Surrogate-model predictions

[ML-predicted r²SCAN+rVV10] β-W(100)/MnAs(10-11): work of separation per unit area = 3.56 J m-2
[ML-predicted r²SCAN+rVV10] SiC(111)B [F-43m]/MgBe2N2(0001): work of separation per unit area = 2.43 J m-2
[ML-predicted r²SCAN+rVV10] TiSi2(001) [Cmcm]/BaNiF6(10-10) (remark: this method failed a lab check: work of separation): work of separation per unit area = 2.01 J m-2
[ML-predicted r²SCAN+rVV10] Pnma Ir2Si(100) on Fm-3m Co2FeSi(100): work of separation per unit area = 5.06 J m-2
[ML-predicted r²SCAN+rVV10] P6322 Ni3N(0001) on Im-3m Cs(111): work of separation per unit area = 1.27 J m-2
[ML-predicted r²SCAN+rVV10] Nb5Ge3(110)/NiGe(001): work of separation per unit area = 3.22 J m-2
[ML-predicted r²SCAN+rVV10] Te3SeO8(001)/ZnV2O6(001): work of separation per unit area = 0.55 J m-2
[ML-predicted r²SCAN+rVV10] Y2C3(110)/rhombohedral BaTiO3(11-20) (remark: this method failed a lab check: work of separation): work of separation per unit area = 1.99 J m-2